Machine-learning estimates for materials that may not exist (not simulated directly)

Calculations on MgTiN2 (Pmc2_1) with ML-HSE06 yield an estimated band-gap energy of 2.62 eV.
Calculations on Cu3TaTe2S2 (Cmm2) with ML-r²SCAN+rVV10 yield an electron band mass of 1.00 mₑ.
With ML-r²SCAN+rVV10, we obtain for CuPd(110) on Ta2O5(110) (remark: this method failed a lab check) an interface separation energy of 1.19 J m⁻².
With ML-r²SCAN, we obtain for a (001)-oriented surface of LiCaBi2 (P4/nmm) a surface energy γ of 0.48 J m⁻².